ML estimates for real and hypothetical materials (not first-principles results).

ML-r2SCAN meta-GGA run on amorphous 50.5Al2O3-33In2O3-16.5SnO2 (mol%) (remark: a learned potential made the glass) finished: dielectric constant κ (static) = 11.8
ML-r2SCAN meta-GGA run on amorphous 34.2In2O3-34.9ZnO-30.9SnO2 (mol%) (remark: a learned potential made the glass) finished: dielectric constant κ (static) = 15.5
ML-r2SCAN meta-GGA run on amorphous La51Zr25Hf24 oxide (remark: a learned potential made the glass) finished: dielectric constant κ (static) = 23.8
ML-r2SCAN meta-GGA run on amorphous Ge51As26In23 (remark: a learned potential made the glass) finished: dielectric constant κ (static) = 24.6